Task: estimate the ML-r2SCAN result for Al2PdCu (#123).
Answer: elastic modulus c66 95.7 GPa